ML estimates for known or invented materials:

Compound & Space group & Case & Method & Remark & Result \\
\hline
rhombohedral Ca$_{3}$Mg$_{2}$TiV$_{2}$O$_{12}$ & R3c & 300 K & ML-DFT-r2SCAN & - & isotopically pure lattice thermal conductivity 2.95 W/(m K) \\
(100)-oriented orthorhombic SrMg$_{2}$Ti$_{2}$O$_{7}$ surface & Imm2 & from the bulk band edges & ML-DFT-HSE06 & - & ionization potential 6.01 eV \\
largely disordered AgRe on a-HfO$_{2}$, interfacial oxygen 4.5 nm⁻² & - & - & ML-DFT-r2SCAN & a learned potential made the glass & unrelaxed work of separation 2.27 J/m² \\
non-crystalline SbSeS (atomic ratio Sb:Se:S = 38:46:16) & - & - & ML-r²SCAN+rVV10 & a learned potential made the glass & density 4.92 g/cm³ \\
La-doped Ta at 400 K & - & - & ML-DFT-r2SCAN & - & free energy of segregation to grain boundaries -1.35 eV \\
SrN$_{2}$O$_{6}$(111) [Pa$\bar{3}$]/germanium(111) [Fd$\bar{3}$m] heterojunction, lattice match 3 & - & - & ML-r²SCAN+rVV10 with HSE06 band edges & - & valence offset (film less substrate) -4.99 eV \\
orthorhombic Sc$_{3}$NiIn$_{2}$ & Pmmm & - & ML-DFT-r2SCAN & - & bulk modulus 81 GPa \\
tetragonal AlGaCu$_{4}$Bi$_{2}$ & P4/mmm & - & ML-DFT-r2SCAN & - & shear modulus 19.1 GPa \\
monoclinic Y$_{4}$TeSe$_{5}$ & C2/m & - & ML-r²SCAN+rVV10, quasi-harmonic to first order & - & mean linear thermal expansion at 300 K by r2SCAN 10.9 10⁻⁶/K \\
orthorhombic ScVNi$_{2}$Sn$_{2}$ & Pmn2$_{1}$ & - & ML-DFT-r2SCAN & - & mean electron effective mass 1.29 electron masses \\
rhombohedral Co$_{23}$Pd$_{3}$Pt$_{12}$Au & R3 & - & ML-DFT-r2SCAN & - & shear modulus 80 GPa \\
Cd(0001) on LaAlO3(11−20) (rhombohedral perovskite structure) & - & - & ML-r²SCAN+rVV10 with HSE06 band edges & - & electron barrier 1.25 eV \\